Estimated by a model fitted to DFT

{"compound": "ZrO2", "space_group": "P42/nmc", "system": "Sb migration by the interstitial mechanism, tetragonal, charge -1", "method": "ML-predicted r²SCAN", "migration barrier [eV]": 0.95}
{"compound": "alpha-gallium(III) nitride", "system": "Ba_Ga–O_N complex", "method": "surrogate HSE06", "remark": "shallow levels aren't counted", "donor level (+/0) above Ev [eV]": 0.57}